Machine-learning estimates, not calculations

Fm-3m Rb2Se(111) on Cmcm Ca3VN3(010) by surrogate r2SCAN+rVV10 => W_sep 0.43 J/m²
Fm-3m La(100) on Fm-3m Ni(111) by surrogate r2SCAN+rVV10 => W_sep 3.7 J/m²
Sc(0001) on a RuB₂(210) (ruthenium diboride type) substrate by surrogate r2SCAN+rVV10 (remark: this method has passed no lab check, and failed one on pairs that react) => W_sep 4.38 J/m²
Fm3̄m Pt(100)/Fd3̄m Ti₂C(100) junction by surrogate r2SCAN+rVV10 => W_sep 4.98 J/m²